Throughout this document, values are a machine-learned model's estimates of what the named functional would produce, not calculations or measurements. Some random noise has been added.

In this work, the defect-pair binding energy for the 1NN complex of C at an interstitial site with substitutional H on the O site in SnO (P4/nmm) (remark: all defects neutral) at the ML-estimated HSE06 level is 1.86 eV.
Note that the ML-estimated r2SCAN interfacial work of separation (both surfaces relaxed, impurity retained by the one that binds it more strongly) for the Pd(001)-on-tungsten carbide-type MoC(10-10) interface carrying Si at a coverage of 1/3 ML (remark: not checked against measurements) is 2.2 J/m².
What does ML-estimated HSE06 give for the neutral-state binding energy of a complex of an interstitial Al atom and Cl at a site normally held by P at nearest-neighbour separation in GaP? 0.6 eV.
If ML-estimated HSE06 is used for Pd occupying one Ga site paired with the V_Ga defect at nearest-neighbour distance in zinc-blende GaSb (remark: all defects neutral), the resulting pair binding energy is 0.01 eV.
The entry for the Bi-on-Ge substitution immediately neighbouring an extra Pd atom between lattice sites in quartz-type GeO2 (remark: all defects neutral) records the ML-estimated HSE06 defect-pair binding energy as 2.7 eV.
This section concerns substitutional Cu on the Si site and one Nb atom in place of a host Ge atom side by side in SiGe, ordered as zinc blende (the real alloy is random), whose pair binding energy (energy of the isolated neutral defects minus that of the neutral pair) in ML-estimated HSE06 is about 1.80 eV.
The predicted binding energy (neutral pair relative to its separate neutral parts, positive if bound) for a defect pair in wurtzite GaN with one F atom in an interstitial position next to one Pd atom in an interstitial position, using ML-estimated HSE06, is 2.9 eV.
